However they are worded, all statements below give machine-learned estimates of the named method's results, not calculations or measurements. Some random noise has been added.

ML-estimated r2SCAN predicts the interface segregation energy for Ni at an interstitial site at the boundary between Si (100) and a film of PtGe2 (remark: an idealized interface) to be -1.42 eV.
System: the Hf0.5Zr0.5O1.45N0.36/Si (100) heterointerface hosting Te at a site normally held by Si (remark: an idealized interface; a learned potential made the glass); functional: ML-estimated r2SCAN; bulk-to-interface segregation energy: about -1.1 eV.
With ML-estimated r2SCAN, the interfacial dopant segregation energy for substitutional N on the Ge site at the Ge (100) face beneath a layer of SiO2 (remark: an idealized interface; a learned potential made the glass) is -1.4 eV.
The value we adopt for the ML-estimated r2SCAN dopant segregation energy (positive if the dopant prefers the semiconductor interior to every interface site) of the Zr5Ge3/Si (110) heterointerface hosting substitutional B on the Si site (remark: an idealized interface) is about -1.50 eV.
Method: ML-estimated r2SCAN; property: segregation energy (negative when the best interface site is more stable than a site inside the semiconductor); structure: Ga on the Si sublattice at the PdCu3/Si (110) interface (remark: an idealized interface); value: -1.04 eV.
At the ML-estimated r2SCAN level, the bulk-to-interface segregation energy for the Na interstitial at the interface that Si (111) forms with TiAl (remark: an idealized interface) is -1.20 eV.
Result for interstitial Pd at the boundary between SiGe (100) and a film of SiO1.22N0.52 (remark: an idealized interface; a learned potential made the glass), ML-estimated r2SCAN level, interface segregation energy: -0.51 eV.
If you need the interface segregation energy (referenced to the dopant inside the semiconductor, negative if the best interface site attracts it) for Pd at an interstitial site at the boundary between Si (100) and a film of HfN (remark: an idealized interface), ML-estimated r2SCAN gives -1.2 eV.
